# Approximate values from a learned model for real and hypothetical materials (not first-principles results)

ML-r2SCAN meta-GGA predicts that BaSrTe2Pt2O12 (P312) has a vibrational free energy at 1000 K of -218 meV atom⁻¹.